Estimated by a model fitted to DFT

| crystal | symmetry | case | functional | remark | result |
|---|---|---|---|---|---|
| zinc-blende GaAs | F-43m | interstitial C next to interstitial Na | ML-estimated HSE06 | shallow levels aren't counted | 0/-1 thermodynamic level (from VBM) 1.34 eV |
| bixbyite In2O3 | - | nearest-neighbour pair of substitutional Al on the In site and substitutional Na on the In site | ML-predicted HSE06 | shallow levels aren't counted | -1/-2 charge-state transition energy above the VBM 1.39 eV |
| wurtzite ZnO | P63mc | complex of the P_O substitutional defect and the V_Zn defect at nearest-neighbour separation | ML-estimated HSE06 | shallow levels aren't counted | transition level above valence band (+2/+1) 1.16 eV |
| β-Ga2O3 | - | Se on O's site next to Ti on Ga's site | surrogate HSE06 | shallow levels aren't counted | transition level above valence band (+3/+1) 1.11 eV |
| monoclinic HfO2 | - | single Cu interstitial as a nearest neighbour of one C atom in an interstitial position | ML-estimated HSE06 | shallow levels aren't counted | ε(-1/-2) above the valence band maximum 5.08 eV |
| cubic Sc2O3 | Ia-3 | indium in place of one scandium atom paired with a K_i interstitial | estimated HSE06 | shallow levels aren't counted | thermodynamic +1/-1 level above the valence band 5.03 eV |
| diamond cubic Si | - | 1NN complex of the As_Si substitutional defect with an extra Fe atom between lattice sites | surrogate HSE06 | shallow levels aren't counted | +1/0 thermodynamic level (from VBM) 1.05 eV |
| wurtzite GaN | P63mc | C on Ga's site next to interstitial Cr | surrogate HSE06 | shallow levels aren't counted | location of ε(+4/+3) above the valence band edge 0.13 eV |
| cubic Y2O3 | Ia-3 | W_Y substitutional defect and substitutional Na on the Y site on neighbouring sites | estimated HSE06 | shallow levels aren't counted | transition level above valence band (0/-1) 3.5 eV |
| cuprite Cu2O | - | complex of a Cr interstitial and a Li interstitial | ML-HSE06 | shallow levels aren't counted | +3/+2 ionization level above the VBM 0.12 eV |
| zinc-blende GaP | - | complex of Cd at a Ga site and Fe on the Ga site | ML-HSE06 | shallow levels aren't counted | E(-1/-2) − E_VBM 1.26 eV |
| w-AlN | - | Ca_Al-Mo_Al complex | surrogate HSE06 | shallow levels aren't counted | energy of the 0/-1 transition above the valence band top 3.88 eV |